Values estimated by a neural network for possibly hypothetical materials

crystal & method & remark & adhesion work (no more than twice the surface energy of the metal) [J/m^2] \\
\hline
Pt(001) on LiGaO2(010) (β-NaFeO2 structure) & ML-r2SCAN+rVV10 & this method failed a lab check & 1.6 \\
Ni(001) on a PbWO4(001) substrate & ML-r2SCAN+rVV10 & this method failed a lab check & 1.3 \\
Ni(001) on a ZrSi(210) substrate & ML-r2SCAN+rVV10 & this method failed a lab check & 4.0 \\
Rh(111) on a polar orthorhombic hafnia-structured ZrO2(210) substrate & ML-r2SCAN+rVV10 & this method failed a lab check & 1.5 \\